| compound | symmetry | system | functional | remark | result |
|---|---|---|---|---|---|
| ScNi₂ErO₅ | #2 | - | ML-r2SCAN+U | - | m_e* 4.6 m_0 |
| amorphous As–Se (56 at.% As and 44 at.% Se) | - | - | ML-HSE | a learned potential made the glass | predicted E_g (without band tails) 2.02 eV |
| amorphous indium gallium tin aluminum oxide (Ga/(In+Ga+Sn+Al) = 0.29, Sn/(In+Ga+Sn+Al) = 0.21, Al/(In+Ga+Sn+Al) = 0.09) | - | - | ML-r2SCAN+rVV10 | a learned potential made the glass | energy of formation ΔE_f -1.96 eV/atom |
| a-Al₂O₃ covered by crystalline TiZrN₂ | - | - | ML-r²SCAN | a learned potential made the glass; this method failed a lab check | EWF 3.21 eV |
| Li solute in Mo at 850 K | - | - | ML-r²SCAN | - | segregation free energy at grain boundaries (ΔF_seg) -0.56 eV |
| monolayer platinum diselenide on a rhodium ditelluride electrode | - | - | ML-r2SCAN+rVV10 with HSE06 band edges | this method failed a lab check | n-type barrier height 0.83 eV |
| FeK₂C₄O₄ | #70 | - | ML-r2SCANh | - | enthalpy of formation -1.05 eV/atom |
| CuKSi3P5 | C2 | - | ML-DD-r2SCANH with spin-orbit coupling | - | predicted energy band gap 0.92 eV |
| amorphous Hf63Ti20Ta12Si5 oxide | - | - | ML-r²SCAN | a learned potential made the glass | low-frequency dielectric constant 19.4 |
| ZnPd₃Y₂(0001) surface | #194 | - | ML-RPBE | - | DFT (RPBE) adsorption energy for H* -0.41 eV |
| YMgBS₄ | #11 | - | ML-r²SCAN | - | enthalpy of formation -1.46 eV/atom |
| stack of two Au₂S monolayers | - | - | ML-r2SCAN+rVV10 | this method failed a lab check | work of separation W_sep 0.357 J/m2 |
| AgTmS₂ | #62 | - | ML-r²SCAN | 4f levels left out | predicted energy band gap 2.17 eV |
| MgSr₄Te₅ | #79 | - | ML-HSE | - | predicted energy band gap 2.49 eV |
| SnIn₂CdN₄ | #121 | - | ML-G0W0 with spin-orbit coupling | - | predicted energy band gap 0.49 eV |
| P43212 Y2Ge2O7(001) on P4/nmm LaCuOS(102) | - | - | ML-r2SCAN+rVV10 with HSE06 band edges | - | ΔE_v (Y₂Ge₂O₇ relative to LaCuOS) -3.56 eV |
| AlIn₂AsP₂ | #221 | - | ML-r2SCAN+rVV10 | - | α_V/3 at 300 K 9.5 ppm/K |
| ordered Hf₀.₅Ti₀.₅O₂ | #2 | Hᵢ defect, growth conditions most conducive to defect formation | ML-r2SCAN with HSE06 band edges | further charges may be stable | E_form (E_F at midgap) 0.21 eV |
| Rh₈Pt₃Al₃Mn₂ | #52 | - | ML-r²SCAN | - | Drude plasma frequency 3.23 eV |
| PtCu4Ga | P-3m1 | - | ML-r²SCAN | - | Drude plasma frequency 7.17 eV |
| amorphous Sb51Fe26Zr23 oxide | - | - | ML-r2SCAN+rVV10 | a learned potential made the glass | energy of formation ΔE_f -2.12 eV/atom |
| Na3Bi3Mo4W8O42 | Fddd | - | ML-HSE | - | high-frequency dielectric constant ε_∞ 4.12 |
| Cs3Li2AlF8 | P21/c | - | ML-HSE | - | predicted energy band gap 8.70 eV |
| LaAuSi3 | I4mm | - | ML-r²SCAN | - | bulk resistivity at room temperature 23.8 micro-ohm cm |
| BAs | #216 | Liᵢ defect | ML-HSE | further charges may be stable | (+/0) donor level above the valence band 1.84 eV |
| monolayer tin monosulfide on a rhodium(111) electrode | - | - | ML-r2SCAN+rVV10 with HSE06 band edges | this method failed a lab check | n-type barrier height 0.78 eV |
| La₂Si₂O₇(101̄) surface | #11 | - | ML-r²SCAN | - | surface formation energy 0.87 J/m2 |
| β-Al0.25In0.5Ga1.25O3/β-Ga2O3 on β-Al0.25In0.25Ga1.5O3(−201) | - | - | an ML model of a dielectric-dependent hybrid with spin–orbit coupling | this method failed a lab check | ΔE_v (β-Al₀.₂₅In₀.₅Ga₁.₂₅O₃ relative to β-Ga₂O₃) 0.29 eV |
| AlNaK₂P₂(101) surface | #72 | from the bulk band edges | ML-r²SCAN | - | valence band maximum below the vacuum level 3.46 eV |
| CdLi₂SiO₄ | #146 | - | ML-HSE | - | predicted energy band gap 4.57 eV |
| VLa₃RaS₈ | #63 | - | ML-HSE | - | predicted energy band gap 1.70 eV |
| YBiGa2O6 | R3 | - | ML-r²SCAN | - | electronic contribution to the dielectric constant from r2SCAN 4.95 |